Estimates, from a fitted model

ML-estimated melting point [K]
Ti2CuO5: 1794
HgPt2Br5: 663
ScCa2: 1061
Sb2Tl2GeS6: 780
MnZn3Co4: 1348
Nb2Fe7In6O21: 1716
Bi2As: 641
CsMn4Si3F21: 869
Mg2Zr (P63/mmc, hexagonal): 1224
Rb3PrSm3F15: 1201
K2NaGaF6: 1237
CsTlS10As4: 681
Ba21Si40: 1464
EuCdSnSe4: 1160
NaGa4Ni2Hg2: 822
Tm0.96Te0.2S0.8: 2275
MgZr2 (P63/mmc, hexagonal): 1443
Sc4BiTe3: 2018
TlBiO3: 1153
LiGaBr4: 542
Gd3Al2: 1426
HPO: 354
Rb2SeBr6: 875
LuGa2: 1547